Estimated by a model fitted to DFT

With surrogate r2SCAN+rVV10, we obtain for orthorhombic InPO4(011) with a bcc V(100) overlayer (remark: this method failed a lab check: work of separation) a work of separation of 2.7 J/m².
Calculations on Re(0001) on TiSi2(111) (C54 structure) with surrogate r2SCAN+rVV10 (remark: this method has passed no lab check, and failed one on pairs that react) yield a work of separation of 3.9 J/m².
With surrogate r2SCAN+rVV10, we obtain for Im-3m V(110) on Pnma SrIn2O4(100) (remark: this method failed a lab check: work of separation) a work of separation of 4.3 J/m².
Calculations on F-43m InAs(100) on F-43m GaN(100) with surrogate r2SCAN+rVV10 yield a work of separation of 2.8 J/m².
Calculations on P-31m Ta2N(0001) on P63/mcm Ta5N6(0001) with surrogate r2SCAN+rVV10 yield a work of separation of 3.7 J/m².
Calculations on Fm-3m ThP(100) on Fdd2 Y3Ge5(010) with surrogate r2SCAN+rVV10 yield a work of separation of 1.2 J/m².
Calculations on orthorhombic InOF(100) with an orthorhombic MoP2(010) overlayer with surrogate r2SCAN+rVV10 (remark: this method failed a lab check: work of separation) yield a work of separation of 1.4 J/m².
With surrogate r2SCAN+rVV10, we obtain for hexagonal YB2(10-11) with a cubic TbHg(111) overlayer a work of separation of 2.3 J/m².